None of the values below was calculated or measured; each is a machine-learned estimate of what the named method would yield. Some random noise has been added.

The ML-predicted r2SCAN data give the relaxed work of separation for the CuZn(110)/N-ended TaN(0001) (tungsten carbide structure) interface after the addition of an amount of H equivalent to 1/4 ML (remark: not checked against measurements) as 1.07 J/m².
ML-predicted r2SCAN | a film of Ni(111) on matlockite-type LaOBr(001) with S at 10.5 atoms per nm² at the interface (remark: not checked against measurements) | relaxed separation work (lower of the values for leaving the impurity on the film or on the substrate) | about 0.1 J/m²
For an interface holding an amount of F equivalent to 0.89 ML between Cr(110) and SrF2(111) (fluorite structure) (remark: this method failed a lab check: a work of adhesion's change between two substrates), the ML-predicted r2SCAN+rVV10 interfacial work of separation (both surfaces relaxed, impurity retained by the one that binds it more strongly) is about 0.5 J/m².
Our ML-predicted r2SCAN+rVV10 estimate of the film-substrate work of separation (including relaxation, with the impurity remaining on the surface where it is more stable) for a film of Sn(100) on MoN(0001) (δ-MoN structure) with 1.08 ML of H at the interface (remark: this method has passed no lab check, and failed one on pairs that react) is 0.6 J/m².
Entry for an interface holding 1.8e14 atoms/cm² of C between Au(111) and B-ended aluminium diboride-type TiB2(0001) (remark: not checked against measurements): ML-predicted r2SCAN work of separation (relaxed separated slabs minus the joined interface, per unit area, with the impurity on its preferred side) = 1.80 J/m2.
In the ML-predicted r2SCAN description of a layer of Sn(100) on a substrate of B-ended aluminium diboride-type ZrB2(0001) with 1.2e15 C atoms per square centimetre sandwiched between them (remark: not checked against measurements), the relaxed work of separation (cost per unit area of detaching the film, with the impurity on the more favourable face) is 0.6 J/m2.
Based on ML-predicted r2SCAN+rVV10, the relaxed work of separation for Sn(100) deposited over F at 5.6 atoms per nm² on Co2Si-type Ni2Si(210) (remark: this method has passed no lab check, and failed one on pairs that react) is estimated at 1.2 J/m².
For the Zn(0001)/CrB-type NbB(111) boundary decorated with an amount of B equivalent to 3/4 ML (remark: this method has passed no lab check, and failed one on pairs that react), the relaxed work of separation (impurity left on the energetically preferred surface) at the ML-predicted r2SCAN+rVV10 level of theory is 1.8 J/m2.
For the Ru(0001)/NbC(001) (rock salt structure) boundary decorated with Cl at 11.4 atoms per nm² (remark: this method has passed no lab check, and failed one on pairs that react), the impurity-modified work of separation at the ML-predicted r2SCAN+rVV10 level of theory is 1.28 J/m².
This section concerns the interface between Ga(010) and rock salt-type NaF(001) containing S impurities at 7.7e14 cm⁻² (remark: not checked against measurements), whose work of adhesion (energy per area to part the interface into relaxed surfaces, leaving the impurity where the energy is lower) in ML-predicted r2SCAN is 0.11 J/m².
[ML-predicted r2SCAN+rVV10] The relaxed film-substrate work of separation for the Al3Sc(111)-on-Sn-ended Zr2SnC(0001) (211 MAX structure) interface carrying 7.1e14 B atoms per square centimetre (remark: this method has passed no lab check, and failed one on pairs that react) is 1.8 J/m2.
Evaluating the relaxed work of separation (cost per unit area of detaching the film, with the impurity on the more favourable face) for a layer of Ni(111) on a substrate of rock salt-type ZrN(110) with 3.4 atoms/nm² of C sandwiched between them (remark: this method has passed no lab check, and failed one on pairs that react) with ML-predicted r2SCAN+rVV10 gives 3.9 J/m².
